# Output of a DFT surrogate for possibly hypothetical materials (not simulated directly)

Task: estimate the ML model of a dielectric-dependent hybrid + SOC result for the interface of β-Al1.25In0.5Ga0.25O3 with β-Al0.25In0.25Ga1.5O3 (substrate: β-Al0.75In0.5Ga0.75O3(−201)) (remark: this method failed a lab check).
Answer: VBO (β-Al1.25In0.5Ga0.25O3 relative to β-Al0.25In0.25Ga1.5O3) -0.1 eV

Q: What does an ML model of a dielectric-dependent hybrid + SOC give for the interface of Ba0.5Pb0.5Ti0.75Ge0.25O3 with LaScO3 (substrate: SrTiO3(001)) (remark: this method failed a lab check)?
A: The VBO (Ba0.5Pb0.5Ti0.75Ge0.25O3 relative to LaScO3) is 0.8 eV.

Task: estimate the ML model of a dielectric-dependent hybrid + SOC result for the interface of LaGaO3 with SrZrO3 (substrate: Ba0.5Ca0.5ZrO3(001)) (remark: this method failed a lab check).
Answer: VBO (LaGaO3 relative to SrZrO3) 0.6 eV

Task: estimate the ML model of a dielectric-dependent hybrid + SOC result for the interface of β-Al1.5Ga0.5O3 with β-Al0.75In0.5Ga0.75O3 (substrate: β-Al0.25Ga1.75O3(−201)) (remark: this method failed a lab check).
Answer: VBO (β-Al1.5Ga0.5O3 relative to β-Al0.75In0.5Ga0.75O3) -0.7 eV

Q: What does an ML model of a dielectric-dependent hybrid + SOC give for SrZr0.5Ti0.5O3/SrSn0.5Ti0.5O3 on SrTiO3(001) (remark: this method failed a lab check)?
A: The VBO (SrZr0.5Ti0.5O3 relative to SrSn0.5Ti0.5O3) is 0.2 eV.

Q: What does an ML model of a dielectric-dependent hybrid + SOC give for SrSnO3/Sr0.5Ca0.5Hf0.5Sn0.5O3 on SrZr0.25Ti0.75O3(001) (remark: this method failed a lab check)?
A: The VBO (SrSnO3 relative to Sr0.5Ca0.5Hf0.5Sn0.5O3) is 0.0 eV.

Q: What does an ML model of a dielectric-dependent hybrid + SOC give for the interface of PbTiO3 with BaTiO3 (substrate: BaSnO3(001)) (remark: this method failed a lab check)?
A: The VBO (PbTiO3 relative to BaTiO3) is 0.7 eV.

Q: What does an ML model of a dielectric-dependent hybrid + SOC give for the interface of LaAl0.75Sc0.25O3 with Ba0.5Sr0.5TiO3 (substrate: BaZrO3(001)) (remark: this method failed a lab check)?
A: The VBO (LaAl0.75Sc0.25O3 relative to Ba0.5Sr0.5TiO3) is -0.3 eV.

Task: estimate the ML model of a dielectric-dependent hybrid + SOC result for the interface of K0.5Ag0.5NbO3 with YSc0.25In0.75O3 (substrate: CaHfO3(001)) (remark: this method failed a lab check).
Answer: VBO (K0.5Ag0.5NbO3 relative to YSc0.25In0.75O3) 0.4 eV

Task: estimate the ML model of a dielectric-dependent hybrid + SOC result for the interface of KSbO3 with Sr0.5Pb0.5Hf0.5Ti0.5O3 (substrate: AgTaO3(001)) (remark: this method failed a lab check).
Answer: VBO (KSbO3 relative to Sr0.5Pb0.5Hf0.5Ti0.5O3) -1.5 eV

Q: What does an ML model of a dielectric-dependent hybrid + SOC give for the interface of PbTiO3 with CaTiO3 (substrate: KNbO3(001)) (remark: this method failed a lab check)?
A: The VBO (PbTiO3 relative to CaTiO3) is 1.0 eV.

Q: What does an ML model of a dielectric-dependent hybrid + SOC give for the interface of YGaO3 with Ba0.5Pb0.5SnO3 (substrate: PbHf0.75Ti0.25O3(001)) (remark: this method failed a lab check)?
A: The VBO (YGaO3 relative to Ba0.5Pb0.5SnO3) is 0.0 eV.

Q: What does an ML model of a dielectric-dependent hybrid + SOC give for the interface of SrZrO3 with NaNbO3 (substrate: CaHfO3(001)) (remark: this method failed a lab check)?
A: The VBO (SrZrO3 relative to NaNbO3) is -0.5 eV.

Q: What does an ML model of a dielectric-dependent hybrid + SOC give for the interface of NaNbO3 with AgTaO3 (substrate: SrTiO3(001)) (remark: this method failed a lab check)?
A: The VBO (NaNbO3 relative to AgTaO3) is -0.7 eV.

Task: estimate the ML model of a dielectric-dependent hybrid + SOC result for the interface of β-Al0.25In0.5Ga1.25O3 with β-Al0.75In0.5Ga0.75O3 (substrate: β-Ga2O3(010)) (remark: this method failed a lab check).
Answer: VBO (β-Al0.25In0.5Ga1.25O3 relative to β-Al0.75In0.5Ga0.75O3) 0.1 eV

Task: estimate the ML model of a dielectric-dependent hybrid + SOC result for AgSbO3/PbTi0.75Ge0.25O3 on SrTiO3(001) (remark: this method failed a lab check).
Answer: VBO (AgSbO3 relative to PbTi0.75Ge0.25O3) -0.5 eV